Estimated by a model fitted to DFT

ML-estimated r2SCAN+rVV10 predicts that the orthorhombic YGe(001)/hexagonal WSe2(0001) interface (remark: this method failed a lab check: work of separation) has a work of separation of 0.6 J/m². ML-estimated r2SCAN+rVV10 gives the rhombohedral RbErO2(10-14)/cubic CuI(110) interface a work of separation of 0.4 J/m². ML-estimated r2SCAN+rVV10 gives Pm-3n V3Si(110) on Amm2 KNbO3(010) (remark: this method failed a lab check: work of separation) a work of separation of 2.3 J/m². ML-estimated r2SCAN+rVV10 predicts that the orthorhombic SrRuO3(010)/orthorhombic CoAsS(010) interface (remark: this method failed a lab check: work of separation) has a work of separation of 1.8 J/m². ML-estimated r2SCAN+rVV10 predicts that the olivine-type BeAl2O4(010)/rhombohedral B(10-11) interface has a work of separation of 1.7 J/m². ML-estimated r2SCAN+rVV10 predicts that the tetragonal TaAs(001)/α-V3S(110) interface has a work of separation of 4.2 J/m². ML-estimated r2SCAN+rVV10 predicts that the cubic TiC(100)/η′-Cu6Sn5(110) interface has a work of separation of 1.8 J/m². ML-estimated r2SCAN+rVV10 gives Sr(111) on Nb-ended Nb2AlC(0001) (211 MAX structure) (remark: this method has passed no lab check, and failed one on pairs that react) a work of separation of 2.1 J/m². ML-estimated r2SCAN+rVV10 gives Pm-3m Ba3SnO(100) on Fdd2 Ag2O3(010) (remark: this method failed a lab check: work of separation) a work of separation of 4.8 J/m². ML-estimated r2SCAN+rVV10 gives the oP10-CrB4(101)/tetragonal ZrSiSe(001) interface a work of separation of 0.8 J/m². ML-estimated r2SCAN+rVV10 gives the cubic BaZrO3(100)/cubic AlAs(100) interface a work of separation of 1.8 J/m². ML-estimated r2SCAN+rVV10 predicts that the cubic SrZrO3(110)/trirutile Bi2MgO6(110) interface has a work of separation of 1.8 J/m².